ML-r2SCAN+rVV10 with HSE06 band edges predicts that Te-site Sb in monoclinic Mg₃TeSe₂ (Cc) (Δμ at the growth limit of lowest defect ΔHf) (remark: further charges may be stable) has a defect formation energy E^f for a mid-gap Fermi level of 1.15 eV.